Surrogate-model predictions

With surrogate r2SCAN+rVV10, we obtain for Fm3̄m Pt(100) deposited on Pnma Fe₃C(110) a separation work of 4.81 J/m².